Machine-learning estimates, not calculations

Crystal & Symmetry & System & Functional & Remark & Result \\
\hline
GeO2 & P3121 & antimony migration by the interstitial mechanism, α-quartz, charge +1 & ML-estimated r2SCAN & - & energy barrier for diffusion (excluding formation) 0.89 eV \\
SiGe, ordered as zinc blende (the real alloy is random) & - & +2 state of C in interstitial configuration & ML-predicted r2SCAN & - & diffusion barrier 0.81 eV \\
Al2O3 & - & +2 state of Te on interstitial sites, θ-phase & ML-estimated r2SCAN & - & diffusion barrier 0.84 eV \\
HfSiO4 & I41/amd & Ga_O-Nb_Si complex & surrogate HSE06 & - & stabilization energy of the pair in Ga_O(-2) + Nb_Si(-1) → Ga_O–Nb_Si(-3) 1.12 eV \\
silicon & - & C on the Si sublattice as a nearest neighbour of interstitial K & surrogate HSE06 & - & binding energy with pair and constituents neutral -0.21 eV \\
zinc-blende GaAs & - & nearest-neighbour configuration of K at an interstitial site and O at an interstitial site & estimated HSE06 & - & binding energy of the pair in charge state +1 0.27 eV \\
β-Ga2O3 & - & Zn-on-Ga substitution next to a single Na atom replacing Ga & estimated HSE06 & shallow levels aren't counted & position of the -2/-3 level above the VBM 2.15 eV \\
AlN & P63mc & interstitial Mn diffusion, wurtzite, charge 0 & ML-estimated r2SCAN & - & long-range migration barrier 1.25 eV \\
CuAu-I ordered InGaAs2 & P-4m2 & substitutional P on the Ga site next to one Hf atom in place of a host Ga atom, an ordered alloy & estimated HSE06 & - & fixed-charge binding energy (q = +3) -0.47 eV \\
monoclinic HfO2 & - & Fe_i-Li_i complex & surrogate HSE06 & - & binding energy (positive if they attract) (Fe_i(+2) + Li_i(+1) → Fe_i–Li_i(+3)) -0.23 eV \\
wurtzite GaN & P63mc & As at a site normally held by N with Lu substituting for Ga as its nearest neighbour & ML-HSE06 & shallow levels aren't counted & transition level above valence band (+1/0) 0.61 eV \\
zinc-blende InP & - & nearest-neighbor pair of a Si atom occupying a P site and a Be atom occupying an In site & surrogate HSE06 & - & binding energy (positive if they attract) (Be_In(-1) + Si_P(-1) + h⁺ → Be_In–Si_P(-1)) 0.15 eV \\